Machine-learning estimates, not calculations

ML-r²SCAN+rVV10 predicts that ScAl3N4 (010) [Cm] [wurtzite (11-20)] on NaMgF3 (010) [Pnma] has a work of separation of 1.95 J/m².
ML-r²SCAN+rVV10 predicts that C2/c Ba2ZnO3(001) on Pnma LaYO3(100) has a work of separation of 1.37 J/m².
ML-r²SCAN+rVV10 gives the TaN-terminated ε-TaN-type TaN (0001)–Nb (110) interface (remark: this method has passed no lab check, and failed one on pairs that react) a work of separation of 4.16 J/m².
ML-r²SCAN+rVV10 predicts that YB2 (11-20) [P6/mmm] on Co (10-10) [P63/mmc] has a work of separation of 3.47 J/m².
ML-r²SCAN+rVV10 predicts that Be (0001) [P63/mmc] on AlGaN2 (110) [Pmc21] [wurtzite (10-10)] (remark: this method failed a lab check: work of separation) has a work of separation of 1.97 J/m².
ML-r²SCAN+rVV10 predicts that Ta5Ge3 (110) [I4/mcm] on Cu3Au (100) [Pm-3m] has a work of separation of 3.81 J/m².
ML-r²SCAN+rVV10 gives Fm-3m ZrC(100) on P4/nmm TaMoN(001) a work of separation of 1.68 J/m².
ML-r²SCAN+rVV10 gives CuAl (11-2) [C2/m] on FeSi (110) [P213] (remark: this method failed a lab check: work of separation) a work of separation of 3.67 J/m².
ML-r²SCAN+rVV10 gives CuPd(110) on TiSi2(001) (C54 structure) (remark: this method has passed no lab check, and failed one on pairs that react) a work of separation of 3.77 J/m².
ML-r²SCAN+rVV10 predicts that LiZn (100) [Fd-3m] on SrSn (001) [Cmcm] has a work of separation of 1.17 J/m².
ML-r²SCAN+rVV10 predicts that Tc (0001) [P63/mmc] on Pd4S (110) [P-421c] has a work of separation of 4.35 J/m².
ML-r²SCAN+rVV10 gives the CaCO3 (10−14)–CoAl (110) interface (remark: this method failed a lab check: a work of adhesion's change between two substrates) a work of separation of 0.65 J/m².